compound & symmetry & method & remark & result \\
\hline
In$_{0.75}$Ga$_{0.25}$As$_{0.4375}$P$_{0.5625}$/In$_{0.75}$Ga$_{0.25}$As$_{0.375}$P$_{0.625}$ heterojunction grown on InP(001) & - & ML-HSE06+SOC & this method failed a lab check & hole barrier from the first layer into the second 0.02 eV \\
β-(Al$_{x}$Ga$_{1-x}$)$_{2}$O$_{3}$ (x = 0.375)/β-Al$_{x}$In$_{1-x}$GaO$_{3}$ (x = 0.75) heterojunction grown on β-Al$_{0.25}$Ga$_{1.75}$O$_{3}$(010) & - & an ML model of a dielectric-dependent hybrid+SOC & this method failed a lab check & hole barrier from the first layer into the second 0.00 eV \\
amorphous hafnium aluminum germanium oxide (Al/(Hf+Al+Ge) = 0.23, Ge/(Hf+Al+Ge) = 0.19) & - & ML-r2SCAN with HSE06's shift & a learned potential made the glass; this method failed a lab check & estimated Tauc gap 5.40 eV \\
Bi$_{3}$In$_{2}$Au$_{4}$ & C2/m & ML-r2SCAN+rVV10 & - & bulk modulus 74 GPa \\
HoCsO$_{2}$ & P6$_{3}$/mmc & ML-r2SCANh & - & electronic permittivity 3.71 \\
CoAuY & P-62m & ML-r2SCAN & - & plasma frequency 2.23 eV \\
GaZnRh$_{4}$Sc$_{2}$ & Cc & ML-PBEsol & - & formation energy -0.81 eV per atom \\
ML WS$_{2}$/VTe$_{2}$ interface & - & ML-r2SCAN+rVV10 with HSE06 band edges & this method failed a lab check & electron barrier 1.06 eV \\
In$_{6}$Li$_{3}$K$_{2}$SiC$_{4}$ & Pmmm & ML-r2SCAN & - & estimated band gap 0.00 eV \\
Ni(111) coating on Ru-terminated RuSi(111) & - & ML-r2SCAN+rVV10 & this method failed a lab check & work of separation 3.85 J/m² \\
amorphous Hf83As17 oxide & - & ML-r2SCAN with HSE06's shift & a learned potential made the glass; this method failed a lab check & estimated Tauc gap 5.08 eV \\
RhMg & Pm-3m & ML-r2SCAN & - & plasma frequency 7.36 eV \\